# Machine-learning estimates for real and hypothetical materials

ML-r2SCAN meta-GGA run on tetragonal Ga4Ir3RhCa2 (P-4m2, tetragonal) finished: compression modulus = 129 GPa
ML-r2SCAN meta-GGA run on monoclinic RuY3La (Cm, monoclinic) finished: compression modulus = 42.8 GPa
ML-r2SCAN+rVV10 run on SrZnSnSe4 (I222) finished: compression modulus = 33.6 GPa
ML-r2SCAN meta-GGA run on triclinic SnNiO3 (P-1, triclinic) finished: compression modulus = 180 GPa
ML-r2SCAN meta-GGA run on orthorhombic AgPt2Y2 (Immm, orthorhombic) finished: compression modulus = 112 GPa
ML-r2SCAN meta-GGA run on Rb2KAlO3 (C2/m) finished: compression modulus = 43.3 GPa
ML-r2SCAN meta-GGA run on ScRuCuZn (Pmmm) finished: compression modulus = 145 GPa
ML-r2SCAN meta-GGA run on tetragonal ZnPdSc2 (P4/mmm, tetragonal) finished: compression modulus = 100 GPa
ML-r2SCAN meta-GGA run on orthorhombic Nb4Cu2TlO12 (Pmmn, orthorhombic) finished: compression modulus = 139 GPa
ML-r2SCAN+rVV10 run on monoclinic Bi7Ni2Sn3 (P2/m, monoclinic) finished: compression modulus = 54 GPa
ML-r2SCAN+rVV10 run on orthorhombic Al6BeCd2P7S2 (Imm2, orthorhombic) finished: compression modulus = 80 GPa
ML-r2SCAN meta-GGA run on TiSnCo2 (Fm-3m) finished: compression modulus = 170 GPa
ML-r2SCAN+rVV10 run on monoclinic MgPSb3 (C2/m, monoclinic) finished: compression modulus = 33.7 GPa
ML-r2SCAN meta-GGA run on orthorhombic AlCo4Ce (Cmmm, orthorhombic) finished: compression modulus = 126 GPa
ML-r2SCAN meta-GGA run on Ta2PdGe3 (P63/mmc) finished: compression modulus = 177 GPa
ML-r2SCAN meta-GGA run on MgInSi (Pnma) finished: compression modulus = 58 GPa
ML-DFT-LDA run on orthorhombic Fe2Mn3Li5P5 (Pmn2_1, orthorhombic) finished: compression modulus = 101 GPa
ML-r2SCAN meta-GGA run on monoclinic Zr2Si (C2/c, monoclinic) finished: compression modulus = 129 GPa
ML-r2SCAN meta-GGA run on orthorhombic ScCuY2S5 (Pnma, orthorhombic) finished: compression modulus = 84 GPa
ML-DFT (PBEsol) run on trigonal Nb4CoB4Mo (P-3m1, trigonal) finished: compression modulus = 271 GPa
ML-r2SCAN meta-GGA run on hexagonal V6Si2HN (P6_3mc, hexagonal) finished: compression modulus = 214 GPa
ML-r2SCAN meta-GGA run on tetragonal MgRhSr (P4/nmm, tetragonal) finished: compression modulus = 40.8 GPa
ML-r2SCAN meta-GGA run on triclinic YGeNa2S6 (P1, triclinic) finished: compression modulus = 27.9 GPa
ML-r2SCAN meta-GGA run on monoclinic MnP2O6 (C2/c, monoclinic) finished: compression modulus = 63 GPa